Approximate values from a learned model for known or invented materials (not calculations).

Task: estimate the ML-r²SCAN+rVV10 result for Ca3Te2 in I4/mmm.
Answer: average linear thermal expansion coefficient at 300 K 17.0 ×10⁻⁶ K⁻¹

Task: estimate the ML-r²SCAN+rVV10 result for Zn(0001) on TiN(001) (rock salt structure) (remark: this method failed a lab check).
Answer: interfacial work of separation 1.16 J/m^2

Task: estimate the ML-HSE06 result for interstitial N in Sr2NbN3 in C2/c (remark: further charges may be stable).
Answer: acceptor ionization energy (-/0) 2.08 eV

Q: What does ML-GW (G₀W₀@r²SCAN) give for CrP4O11 in P2_1/c, no. 14?
A: The predicted band gap is 4.84 eV.

Task: estimate the ML-r²SCAN+rVV10 result for Fm-3m HfN(100) on Pm-3m LaAlO3(100), fit 3 (remark: this method failed a lab check).
Answer: interfacial work of separation 2.06 J/m^2

Q: What does ML-r2SCAN give for V2CoPt2 in C2/m?
A: The predicted band gap is 0.00 eV.

Q: What does ML-PBEsol give for Zr2Al5Si in Pbam?
A: The resistivity ρ at 300 K is 11.5 uOhm cm.

Q: What does ML-r2SCAN give for La2CuPt2Ag3 in Amm2?
A: The bulk modulus B_0 is 95 GPa.

Task: estimate the ML-r2SCAN result for LaMn13 in Fm-3c.
Answer: modulus of elasticity in shear 61 GPa

Q: What does ML-r2SCAN give for Re7Ti8Si in Pm-3m, no. 221?
A: The bulk modulus B_0 is 233 GPa.

Task: estimate the ML-r2SCAN result for Mg3Si2B6C10 in P2_1, no. 4.
Answer: predicted band gap 1.15 eV

Q: What does ML-r²SCAN+rVV10 give for glassy nickel-silicon-nitrogen-hydrogen (19 at.% Ni, 57 at.% Si, 11 at.% N and 13 at.% H, mass density 2.322 g cm⁻³) (remark: a learned potential made the glass)?
A: The elastic modulus (E) is 116 GPa.

Q: What does ML-HSE06 give for the point defect La_Hg in HgMg2S3 in Fdd2, no. 43 (remark: further charges may be stable)?
A: The transition level ε(0/+) measured from the VBM is 2.71 eV.

Task: estimate the ML-r²SCAN+U result for NiRaO2 in P4/mmm, no. 123.
Answer: enthalpy of formation -1.80 eV atom⁻¹

Task: estimate the ML-r²SCAN+rVV10 result for a (11-20)-oriented GaInS3 surface in P6_1, no. 169.
Answer: ionization potential 6.38 eV

Task: estimate the ML-HSE06 result for the point defect V_O in Ba3BO3Sb in F222, no. 22 (remark: further charges may be stable).
Answer: transition level ε(0/+) measured from the VBM 0.67 eV

Task: estimate the ML-r²SCAN+rVV10 result for a (01-12)-oriented Nb3SeI3Br4 surface in P3m1, no. 156 (from the bulk band edges).
Answer: ionization potential 5.49 eV

Q: What does ML-r²SCAN+rVV10 give for amorphous Ti59Hf41 oxide (remark: a learned potential made the glass)?
A: The volumetric mass density is 6.34 g cm⁻³.

Q: What does ML-DD-RSH-CAM with spin-orbit coupling give for GaInSr3O6 in R3m, no. 160?
A: The predicted band gap is 5.24 eV.

Q: What does ML-r2SCAN give for glassy Si26La11.7O48N14.3 (remark: a learned potential made the glass)?
A: The ΔE_form is -2.71 eV atom⁻¹.

Q: What does ML-HSE06 give for KTaLa2O6 in Pa-3, no. 205?
A: The predicted band gap is 5.23 eV.

Q: What does ML-r²SCAN+rVV10 give for a (21-1)-oriented SnNiTe3 surface in P-1, no. 2?
A: The γ_surf is 0.29 J/m^2.

Task: estimate the ML-r²SCAN+rVV10 with HSE06 band edges result for the Mo(110)–single-layer ZrS2 interface (remark: this method failed a lab check).
Answer: Schottky barrier Φ_n 0.55 eV

Q: What does ML-r²SCAN with HSE06's shift give for glassy indium-silver-tellurium-selenium (27 at.% In, 16 at.% Ag, 48 at.% Te and 9 at.% Se) (remark: a learned potential made the glass; this method failed a lab check)?
A: The predicted E_Tauc is 0.72 eV.